# Surrogate-model predictions

Compound; Space group; Functional; Remark; Result
Ac2MnCrGeSbO12; P3m1; ML-r²SCAN+U; -; electron band mass 8 m₀
VPd3/indium phosphide (001); -; ML-DFT (r2SCAN); -; interfacial energy γ -0.1 J m⁻²
KTaO3/Ca0.5Pb0.5SnO3 on PbHf0.5Ge0.5O3(001); -; an ML model of a dielectric-dependent hybrid + SOC; this method failed a lab check; valence band offset E_v(KTaO3) − E_v(Ca0.5Pb0.5SnO3) -0.7 eV
Mn2Be4Pd3Br18; C2/m; ML-DFT (r2SCAN); -; bulk modulus 12 GPa